Estimates from a network trained on simulations for materials that may not exist (not simulated directly)

When Ba2RuO3N [Immm] is calculated with ML-DFT-HSE06, the predicted band gap is 0.38 eV. When Sr2CsAs [No. 166] is calculated with ML-DFT-HSE06, the predicted band gap is 0.00 eV. We ran ML-DFT-HSE06 on Bi2Si2O7 [P21/c] and found that its predicted band gap is 4.38 eV. We ran ML-DFT-HSE06 on Al3ZnTi6 [No. 11] and found that its predicted band gap is 0.00 eV.